At the ML-r2SCAN meta-GGA level, P₅N₈Br [#12] shows a bulk elastic modulus of 94 GPa.

According to ML-r2SCAN meta-GGA, Ge₂Te₉As₂Pb₄ [#18] has a bulk elastic modulus of 21 GPa.

At the ML-r2SCAN+U level, Ba₃La₂SnO₉ [#164] shows a bulk elastic modulus of 105 GPa.

According to ML-r2SCAN+rVV10, Sr₃ScCu₂SbO₈ [#1] has a bulk elastic modulus of 117 GPa.

According to ML-r2SCAN meta-GGA, SmMn6Sn6 [P6/mmm] has a bulk elastic modulus of 64 GPa.

At the ML-r2SCAN+rVV10 level, Cr₂AsTe₆ [#162] shows a bulk elastic modulus of 41 GPa.

At the ML-r2SCAN+rVV10 level, Mn₉Be₃Te₄S₈ [#9] shows a bulk elastic modulus of 53 GPa.

According to ML-r2SCAN meta-GGA, InPO₄ [#2] has a bulk elastic modulus of 97 GPa.

According to ML-DFT-LDA, YP [#225] has a bulk elastic modulus of 97 GPa.

According to ML-r2SCAN+U, La₇Ni₈InO₁₆(O₂)₈ [#1] has a bulk elastic modulus of 110 GPa.

According to ML-r2SCAN meta-GGA, Fe₂IrSe₆ [#197] has a bulk elastic modulus of 74 GPa.

At the ML-r2SCAN+rVV10 level, TaAsS [Immm] shows a bulk elastic modulus of 136 GPa.

At the ML-r2SCAN meta-GGA level, SrCo₇Si₃ [#129] shows a bulk elastic modulus of 91 GPa.

According to ML-r2SCAN meta-GGA, Ba₂Be₂HfO₆ [#166] has a bulk elastic modulus of 118 GPa.

At the ML-r2SCAN meta-GGA level, Ce₃IrO₈ [#15] shows a bulk elastic modulus of 177 GPa.

At the ML-r2SCAN+U level, KNaZrVNi₂O₈ [#2] shows a bulk elastic modulus of 83 GPa.